# Machine-learning estimates

When amorphous Si65W35 oxide is calculated with ML-r²SCAN+rVV10 (remark: a learned potential made the glass), the cation coordination number (mean) is 4.38. When CsY2LiS4 (I-42m) is calculated with ML-DFT-r2SCAN, the vibrational Helmholtz free energy at 100 K is 31.4 meV atom⁻¹.